Surrogate-model predictions

Ba3In2O6(001) [I4/mmm]/NiO(100) [Fm-3m] / surrogate r2SCAN+rVV10 / work per unit area to separate the interface into two free surfaces: 1.19 J/m2
BaMoO3(100) [Pm-3m]/Ba2ZnN2(001) [I4/mmm] / surrogate r2SCAN+rVV10 (remark: this method failed a lab check: work of separation) / work per unit area to separate the interface into two free surfaces: 3.82 J/m2
SrHg(110) [Pm-3m]/Ni3Sn4(20-1) [C2/m] / surrogate r2SCAN+rVV10 / work per unit area to separate the interface into two free surfaces: 1.68 J/m2
Mo5Ge3(100) [I4/mcm]/Ca3VN3(100) [Cmcm] / surrogate r2SCAN+rVV10 (remark: this method failed a lab check: work of separation) / work per unit area to separate the interface into two free surfaces: 2.76 J/m2
Fm-3m Rh(100) on P21/m ZrTe3(10-1) / surrogate r2SCAN+rVV10 / work per unit area to separate the interface into two free surfaces: 2.78 J/m2
Pm-3m SrTl(100) on F-43m CdS(110) / surrogate r2SCAN+rVV10 (remark: this method failed a lab check: work of separation) / work per unit area to separate the interface into two free surfaces: 1.17 J/m2
SnO2(100) [P42/mnm]/SrHfO3(001) [Pnma] / surrogate r2SCAN+rVV10 / work per unit area to separate the interface into two free surfaces: 2.73 J/m2
Y(0001)–Ta-terminated Ta2N(10−11) interface / surrogate r2SCAN+rVV10 (remark: this method has passed no lab check, and failed one on pairs that react) / reversible work per unit area to separate the interface into two free surfaces: 3.55 J/m2
Pt(001)–TiAl-terminated Ti3AlC(111) interface / surrogate r2SCAN+rVV10 (remark: this method has passed no lab check, and failed one on pairs that react) / reversible work per unit area to separate the interface into two free surfaces: 6.03 J/m2
NdCd(110) [Pm-3m]/Zn(0001) [P63/mmc] / surrogate r2SCAN+rVV10 / work per unit area to separate the interface into two free surfaces: 1.74 J/m2
Sm(0001) [P63/mmc]/Ti8C5(01-12) [R-3m] / surrogate r2SCAN+rVV10 / work per unit area to separate the interface into two free surfaces: 2.57 J/m2
TiIr3(111) [Pm-3m]/CdBr2(0001) [P63mc] [4H polytype] / surrogate r2SCAN+rVV10 (remark: this method failed a lab check: work of separation) / work per unit area to separate the interface into two free surfaces: 0.47 J/m2
YbIn(111) [Pm-3m]/Tc(0001) [P63/mmc] / surrogate r2SCAN+rVV10 / work per unit area to separate the interface into two free surfaces: 2.86 J/m2
Cu3Al(100) [Pmmn]/YOF(0001) [R-3m] / surrogate r2SCAN+rVV10 (remark: this method failed a lab check: work of separation) / work per unit area to separate the interface into two free surfaces: 0.46 J/m2
Re(0001) [P63/mmc]/Co(10-10) [P63/mmc] / surrogate r2SCAN+rVV10 / work per unit area to separate the interface into two free surfaces: 4.72 J/m2
SrSb2O6(11-20) [P-31m]/GaGeTe(0001) [R-3m] / surrogate r2SCAN+rVV10 / work per unit area to separate the interface into two free surfaces: 0.34 J/m2
Bi(0001)–BeAl2O4(100) interface / surrogate r2SCAN+rVV10 (remark: this method failed a lab check: a work of adhesion's change between two substrates) / reversible work per unit area to separate the interface into two free surfaces: 0.56 J/m2
TbAs(100) [Fm-3m]/Nb3Te(100) [Pm-3n] / surrogate r2SCAN+rVV10 / work per unit area to separate the interface into two free surfaces: 2.11 J/m2
TaO2(101) [P42/mnm]/MoN(10-11) [P63mc] / surrogate r2SCAN+rVV10 / work per unit area to separate the interface into two free surfaces: 2.94 J/m2
Pm-3m Ni3Si(110) on P63/mmc Be(10-10) / surrogate r2SCAN+rVV10 / work per unit area to separate the interface into two free surfaces: 5.45 J/m2
P(010) [Cmce]/Ga2AsP(112) [P-4m2] [zincblende (110)] / surrogate r2SCAN+rVV10 / work per unit area to separate the interface into two free surfaces: 0.26 J/m2
SrTl(111) [Pm-3m]/MoN(11-20) [P63mc] / surrogate r2SCAN+rVV10 / work per unit area to separate the interface into two free surfaces: 2.29 J/m2
ScAl3(100) [Pm-3m]/AlF3(10-14) [R-3c] / surrogate r2SCAN+rVV10 (remark: this method failed a lab check: work of separation) / work per unit area to separate the interface into two free surfaces: 0.78 J/m2
Ccce AuSn4(110) on Cmcm TlI(001) / surrogate r2SCAN+rVV10 (remark: this method failed a lab check: work of separation) / work per unit area to separate the interface into two free surfaces: 0.42 J/m2
Pt2Si(100) [I4/mmm]/Ru(10-10) [P63/mmc] / surrogate r2SCAN+rVV10 / work per unit area to separate the interface into two free surfaces: 4.2 J/m2
P-3m1 CaMg2Bi2(0001) on Pnma CaZrO3(010) / surrogate r2SCAN+rVV10 / work per unit area to separate the interface into two free surfaces: 1.26 J/m2
KMgF3(100) [Pm-3m]/Zn2SnO4(001) [Imma] [spinel (100)] / surrogate r2SCAN+rVV10 / work per unit area to separate the interface into two free surfaces: 0.82 J/m2
Cr(110)–TiSi(001) interface / surrogate r2SCAN+rVV10 (remark: this method has passed no lab check, and failed one on pairs that react) / reversible work per unit area to separate the interface into two free surfaces: 3.59 J/m2
Ir(001) on BaF2(110) (fluorite structure) / surrogate r2SCAN+rVV10 (remark: this method failed a lab check: a work of adhesion's change between two substrates) / reversible work per unit area to separate the interface into two free surfaces: 0.56 J/m2
WSi2(101) [I4/mmm]/CsN3(112) [I4/mcm] / surrogate r2SCAN+rVV10 (remark: this method failed a lab check: work of separation) / work per unit area to separate the interface into two free surfaces: 0.77 J/m2
TiAl3(001) [I4/mmm]/Bi2Ti4O11(100) [C2/c] / surrogate r2SCAN+rVV10 (remark: this method failed a lab check: work of separation) / work per unit area to separate the interface into two free surfaces: 1.19 J/m2
TbTe(100) [Fm-3m]/VN(100) [Fm-3m] / surrogate r2SCAN+rVV10 / work per unit area to separate the interface into two free surfaces: 1.07 J/m2